Calculated results with some random noise added

Formula; Space group; System; Theory; Remark; Result
cubic BN; -; complex formed by a C atom occupying a N lattice site and a C atom occupying a N lattice site (C_N–C_N); approximate HSE06; -; (0/−) CTL above the VBM 1.57 eV
Ga1 In1 O4 Zn1; No. 10; complex formed by a Ga-on-Zn antisite defect and a Li atom occupying a Zn lattice site (Ga_Zn–Li_Zn), ordered alloy; approximate HSE06; -; E_b (positive if bound) for p-type limit, E_F = E_v 0.3 eV
ordered Hf0.5Zr0.5O2; No. 7; complex formed by a Ga atom occupying a Hf lattice site and a W atom occupying a Hf lattice site (Ga_Hf–W_Hf), ordered alloy; approximate HSE06; a level of Ga_Hf–W_Hf may be missing; E_b (positive if bound) for Ga_Hf[−] + W_Hf[0] ⇌ (Ga_Hf-W_Hf)[−] 0.16 eV
diamond (C); -; complex formed by Ge at a substitutional site and S at a substitutional site (Ge_C–S_C); approximate HSE06; -; E_b (positive if bound) for Ge_C[0] + S_C[+] ⇌ (Ge_C-S_C)[+] -0.67 eV
diamond-cubic Ge; No. 227; complex formed by Al at a substitutional site and Si at a substitutional site (Al_Ge–Si_Ge); approximate HSE06; -; E_b (positive if bound) for p-type limit, E_F = E_v -0.26 eV
monoclinic ZrO2; P21/c; Ti on Zr's site; approximate HSE06; -; (−/2−) CTL above the VBM 5.82 eV
wurtzite ZnO; No. 186; complex formed by an Ag atom occupying a Zn lattice site and an In atom occupying a Zn lattice site (Ag_Zn–In_Zn); approximate HSE06; -; E_b (positive if bound) for Ag_Zn[0] + In_Zn[+] ⇌ (Ag_Zn-In_Zn)[+] -0.07 eV
Ca1 F2; No. 225; N interstitial migration, fluorite-type, 1+ charge state, unpaired electrons: 2; approximate r²SCAN; -; migration barrier for 3D percolation 0.45 eV
alpha-quartz SiO2; No. 154; complex formed by a F atom occupying an O lattice site and a F atom occupying an O lattice site (F_O–F_O); approximate HSE06; -; (2+/0) CTL above the VBM 3.82 eV
Se2 W1; No. 194; Hf interstitial migration, bulk 2H, 2+ charge state, unpaired electrons: 2; approximate HSE06; r2SCAN's barrier changed by -0.15 eV from the smaller supercell to the larger, so it may not be converged in the cell's size; (0 0 1) in-plane migration barrier 0.83 eV
rocksalt MgO; -; complex formed by a B atom occupying a Mg lattice site and a B atom occupying a Mg lattice site (B_Mg–B_Mg); approximate HSE06; -; E_b (positive if bound) for B_Mg[+] + B_Mg[+] ⇌ (B_Mg-B_Mg)[2+] 0.88 eV
zinc-blende GaAs; F-43m; As on Ga's site next to a vacancy of Ga; approximate HSE06; As_Ga–v_Ga can rearrange into a lower defect; (0/−) CTL above the VBM 0.82 eV
theta-Al2O3; -; complex formed by a Mg atom occupying an Al lattice site and a N atom occupying an O lattice site (Mg_Al–N_O); approximate HSE06; -; (2+/+) CTL above the VBM 1.03 eV
wurtzite GaN; P63mc; Sc on Ga's site next to interstitial H; approximate HSE06; -; (+/−) CTL above the VBM 3.36 eV
bixbyite In2O3; No. 206; complex formed by a N atom occupying an O lattice site and F at an interstitial site (N_O–F_i); approximate HSE06; "N_O–F_i(+4) can rearrange into a lower defect; N_O–F_i(+4) may not be converged; N_O–F_i(+3) can rearrange into a lower defect; N_O–F_i(+3) is lower with its parts further apart; N_O–F_i can rearrange into a lower defect"; (4+/3+) CTL above the VBM 0.98 eV
N1 Zr1; No. 225; vacancy-assisted diffusion of substitutional C on N sites, rock-salt; approximate r²SCAN; -; migration barrier for 3D percolation 4.84 eV
4H-SiC; No. 186; complex formed by a Cl atom occupying a C lattice site and a native C interstitial (Cl_C–C_i); approximate HSE06; "Cl_C–C_i(0) has rearranged away from the named sites; Cl_C–C_i(-1) has rearranged away from the named sites"; (0/−) CTL below the CBM -0.02 eV
zincblende InP; -; complex formed by a Be atom occupying an In lattice site and a Si atom occupying an In lattice site (Be_In–Si_In); approximate HSE06; -; E_b (positive if bound) for Be_In[−] + Si_In[+] ⇌ (Be_In-Si_In)[0] -0.05 eV
Hf1 O2; No. 29; complex formed by a N atom occupying an O lattice site and a Si atom occupying a Hf lattice site (N_O–Si_Hf); approximate HSE06; "some electrons of N_O–Si_Hf(-2) may be the host's own; some electrons of N_O–Si_Hf(-3) may be the host's own"; (2−/3−) CTL below the CBM 0.68 eV
HfSiO4; I41/amd; Si on Hf's site next to Si on Hf's site; approximate HSE06; "Si_Hf–Si_Hf(+4) may not be converged; the host may rearrange around Si_Hf(+2)"; E_b (positive if bound) for Si_Hf[2+] + Si_Hf[2+] ⇌ (Si_Hf-Si_Hf)[4+] 1.37 eV
tetragonal rutile SnO2; -; complex formed by an Al atom occupying a Sn lattice site and a Zn atom occupying a Sn lattice site (Al_Sn–Zn_Sn); approximate HSE06; the host may rearrange around Al_Sn–Zn_Sn(-1); E_b (positive if bound) for Al_Sn[−] + Zn_Sn[0] ⇌ (Al_Sn-Zn_Sn)[−] 0.86 eV
sinoite (Si2N2O); -; complex formed by an Al atom occupying a Si lattice site and an Al atom occupying a Si lattice site (Al_Si–Al_Si); approximate HSE06; -; E_b (positive if bound) for Al_Si[0] + Al_Si[0] ⇌ (Al_Si-Al_Si)[0] 0.22 eV
zinc-blende SiGe; F-43m; As on Si's site next to interstitial F, an ordered alloy; approximate HSE06; F_i can rearrange into a lower defect; E_b (positive if bound) for neutral pair from neutral constituents 1.55 eV
diamond cubic Si; Fd-3m; Zn on Si's site next to interstitial Li; approximate HSE06; -; E_b (positive if bound) for neutral pair from neutral constituents 1.44 eV